Estimates, from a fitted model

# ML-estimated Young's modulus [GPa]; ML-estimated atomic volume [Å³]; ML-estimated coefficient of linear thermal expansion [10⁻⁶/K]
Bi₀.₂CuS₂Sb₀.₈ is 64 21.0 12
Zr₀.₈₇Hf₀.₁₃C₀.₈₂ is 346 14.05 6.4
Ge₂H₂O is 29.6 15.45 17
HoMoO₆Sr₂ is 167 13.83 9
Ti₀.₈₈₅Fe₀.₁₀₆₄Mg₀.₀₀₅₆O₀.₀₀₁₈ is 115 16.70 10
YbNi₃ [R-3m, #166] is 144 13.83 13
Zr2SnGe is 155 20.5 10
V3C2 is 397 9.91 8.0
Er₀.₆₂₇Yb₀.₆₆₇Tm₀.₆₆₇Gd₀.₀₄Si₂O₇ is 188 12.63 3.5
Fe₀.₉Ge₃.₁N₀.₈₆ is 168 14.68 13
HfNbCrMoZrC5 is 418 11.15 7.6
Ti0.19Zr0.81B2 is 522 9.93 6.5
Zr₂.₅₂Ni₂Sn₀.₄₈ is 143 17.52 10
Co₈Cu₅ is 174 11.40 14
C3Cr2Nd2 is 154 14.33 9
Zr₈Ni₃P₂₂ is 201 16.15 9
Cr₂IC is 118 15.27 12
Zr₀.₆Nb₀.₄C is 457 12.14 7.5
Ti₃Si₀.₃₈Ge₀.₆₂C₂ is 317 12.16 9
TiZrCaN is 139 18.10 9
Er₂Dy₂Sb₂Ge₆O₂₁ is 120 13.77 4.1
Si2P2O is 79 18.23 6.0
Zn5H3NO2 is 63 12.54 14
Yb₂CeGe₂O₉ is 159 13.14 5.4
Re₀.₉Fe₀.₁Ga is 256 14.54 9
Mg2.98Y0.02Sb1.5Bi0.5 is 38.5 26.5 21
MgSi₃ is 111 18.48 10
Ta₇Pd₆ is 220 16.23 9
NdMgB5O10 is 197 9.33 7.5
AlNb₃C [Pm-3m, #221] is 249 15.03 7.5
CaZrTe3 [Pnma] is 53 30.5 16
BH₂N₁₀O₂ is 19.8 11.27 31